Machine-learning estimates, not calculations

Cu<sub>2</sub>SnTe<sub>3</sub>(121)/MoN(11-20) by surrogate r2SCAN+rVV10 -> work of separation W<sub>sep</sub> 1.93 J/m^2
Na<sub>2</sub>O(111)/Na<sub>2</sub>Te(111) by surrogate r2SCAN+rVV10 -> work of separation W<sub>sep</sub> 0.35 J/m^2
YB<sub>2</sub>(11-20)/Zr<sub>3</sub>Ge(100) by surrogate r2SCAN+rVV10 -> work of separation W<sub>sep</sub> 3.3 J/m^2
I41/a HfGeO4(112) on R-3m RbLuSe2(0001) by surrogate r2SCAN+rVV10 -> work of separation W<sub>sep</sub> 0.55 J/m^2
Dy(10-10)/Ac(100) by surrogate r2SCAN+rVV10 -> work of separation W<sub>sep</sub> 1.53 J/m^2
Pnma Cr3C(011) on Pnma BaBr2(001) by surrogate r2SCAN+rVV10 (remark: this method failed a lab check: work of separation) -> work of separation W<sub>sep</sub> 1.36 J/m^2
Co<sub>2</sub>AlSi<sub>2</sub>(01-11)/PtIn<sub>2</sub>(110) by surrogate r2SCAN+rVV10 -> work of separation W<sub>sep</sub> 2.06 J/m^2
Fm-3m Co2FeAl(110) on I-43d Y2C3(110) by surrogate r2SCAN+rVV10 -> work of separation W<sub>sep</sub> 2.51 J/m^2
TaAs(001)/Ir(110) by surrogate r2SCAN+rVV10 -> work of separation W<sub>sep</sub> 5.69 J/m^2
ScB<sub>2</sub>(10-11)/Li<sub>2</sub>AgSb(100) by surrogate r2SCAN+rVV10 (remark: this method failed a lab check: work of separation) -> work of separation W<sub>sep</sub> 2 J/m^2
Pt(110)/SrNbO<sub>3</sub>(010) by surrogate r2SCAN+rVV10 -> work of separation W<sub>sep</sub> 3.06 J/m^2
ScNi<sub>2</sub>(110)/LaRh(010) by surrogate r2SCAN+rVV10 -> work of separation W<sub>sep</sub> 2.63 J/m^2
LaGa<sub>2</sub>(0001)/K(111) by surrogate r2SCAN+rVV10 -> work of separation W<sub>sep</sub> 1.26 J/m^2
I4/mmm CaO2(001) on R-3m ScAlCO(01-12) by surrogate r2SCAN+rVV10 -> work of separation W<sub>sep</sub> 2.17 J/m^2
TiAl<sub>3</sub>(101)/hexagonal ZnS(10-10) by surrogate r2SCAN+rVV10 (remark: this method failed a lab check: work of separation) -> work of separation W<sub>sep</sub> 1.58 J/m^2
PtTe(0001)/PdSi(101) by surrogate r2SCAN+rVV10 -> work of separation W<sub>sep</sub> 1.16 J/m^2
RuO<sub>2</sub>(110)/Cu<sub>3</sub>Ge(100) by surrogate r2SCAN+rVV10 -> work of separation W<sub>sep</sub> 1.72 J/m^2
MoP<sub>2</sub>(111)/ScB<sub>2</sub>(11-20) by surrogate r2SCAN+rVV10 -> work of separation W<sub>sep</sub> 2.99 J/m^2
ErMg(100)/TiSi<sub>2</sub>(001) [Cmcm] by surrogate r2SCAN+rVV10 -> work of separation W<sub>sep</sub> 2.75 J/m^2
Fm-3m La(111) on Pm-3m NdCd(110) by surrogate r2SCAN+rVV10 -> work of separation W<sub>sep</sub> 1.85 J/m^2
Cu<sub>2</sub>GeTe<sub>3</sub>(121)/LaPt<sub>2</sub>(111) by surrogate r2SCAN+rVV10 -> work of separation W<sub>sep</sub> 2.49 J/m^2
MgAu(110)/Ba<sub>2</sub>PbO<sub>4</sub>(110) by surrogate r2SCAN+rVV10 (remark: this method failed a lab check: work of separation) -> work of separation W<sub>sep</sub> 2.01 J/m^2
CuAl(10-1)/TlErS<sub>2</sub>(0001) by surrogate r2SCAN+rVV10 (remark: this method failed a lab check: work of separation) -> work of separation W<sub>sep</sub> 0.6 J/m^2
Nb(110)/PbF<sub>4</sub>(001) by surrogate r2SCAN+rVV10 (remark: this method failed a lab check: work of separation) -> work of separation W<sub>sep</sub> 7.23 J/m^2